Output of a DFT surrogate (not simulated directly)

[ML-r²SCAN] PdH/InGaAs₂(110): interface energy = 0.0 J/m²
[ML-r²SCAN] Ta₄ReN₃ (101̄2) surface (No. 187): surface energy = 2.8 J/m2
[ML-r²SCAN] Hf₅Si₃/H-terminated diamond(111): interface energy = 0.9 J/m²
[ML-r2SCAN with HSE06's shift] amorphous Si57O26Ti17 oxide (remark: a learned potential made the glass; this method failed a lab check): predicted Tauc gap = 4.8 eV
[ML-r²SCAN] Ni with I in solid solution (750 K): free energy of segregation to grain boundaries = -1.3 eV
[ML-r²SCAN] Bi₆UO₁₂ (112̄0) surface (No. 148): ionization energy = 5.1 eV
[ML-r2SCAN+rVV10] Na₂HfSe₃ (No. 63): mean electron mass = 0.7 m_e
[ML-r2SCAN+rVV10 with HSE06 band edges] RuAl(110)/LiTaO₃(112̄0) interface: electron barrier = 1.5 eV
[ML-r²SCAN] amorphous HfO₂/LaPd interface (remark: a learned potential made the glass; this method failed a lab check): effective work function = 3.4 eV
[ML-r2SCAN+rVV10] CsC₅ (001) surface (No. 15): surface energy = 0.2 J/m2
[ML-r²SCAN] GaAlTeO₆ (No. 102): electronic permittivity = 3.8
[an ML model of the study of a defect (r2SCAN, against HSE06's band edges, with one trapped carrier's self-interaction removed)] Si₃SnO₈ (No. 3), Na interstitial (Naᵢ) (remark: further charges may be stable): defect's formation energy in mid-gap, under the growth that favours it = -0.2 eV
[ML-HSE] RbBO2 (R-3c): predicted band gap = 5.6 eV
[ML-r²SCAN] KGaGe2F8 (P-1) (remark: without LO-TO splitting): top optical phonon = 591 cm-1
[ML-r2SCAN+rVV10] bilayer InGaSe3 (remark: this method failed a lab check): work of separation = 0.25 J/m²
[ML-r2SCAN+rVV10] Co₂Te₂BrCl (No. 25): energy of formation = -0.4 eV/atom
[ML-r²SCAN] Nb2MoSi2 (P4/mbm), (211) surface: work function = 4.3 eV
[ML-r²SCAN] TaNb₂O₆F₃ (No. 193): electronic permittivity = 4.1
[ML-r2SCAN+rVV10] Pb(001) on Sr2TiO4(001) (K2NiF4 structure) (remark: this method failed a lab check): work of separation = 0.5 J/m²
[ML-r²SCAN] CoGa₃/Si(001), with Al segregation: interface energy = 0.8 J/m²
[ML-HSE] P14H20ClN (P21): predicted band gap = 4.0 eV
[ML-r²SCAN] HfSiW₂C (No. 70): predicted band gap = 0.0 eV
[ML-r²SCAN] Al12Ga2CoNi3Ag6 (Pm): plasma frequency = 4.9 eV
[an ML model of a learned potential] GeSiSe glass (atomic ratio Ge:Si:Se = 21:7:72): density = 3.7 g/cm³
[ML-r2SCAN+rVV10] monolayer HfSe2 on Hf(0001): unrelaxed work of separation = 2.0 J/m²
[ML-r2SCAN+U] Rb₄Pu₂Cl₇O₄F (No. 12): hole mass = 9 m_e
[ML-r2SCAN+rVV10] ML MoSe₂ supported on ZrSiS: unrelaxed work of separation = 0.3 J/m²
[ML-r2SCAN+U] Cd₂FeNbO₆ (No. 146): hole mass = 3 m_e
[ML-r2SCAN, quasi-harmonic to first order] Si2Ag8Sn2W (P6/mmm): mean linear thermal expansion at 300 K by r2SCAN = 18 10⁻⁶/K
[ML-r2SCAN+rVV10] TeP4O13 (P-1): hole mass = 7 m_e
[an ML model of a dielectric-dependent hybrid+SOC] NaSbO₃/SrHfO₃ heterostructure (substrate: PbTiO₃(001)) (remark: this method failed a lab check): hole barrier from the first layer into the second = -0.4 eV
[ML-r²SCAN] RbAlH₄ (No. 88): static permittivity = 5.9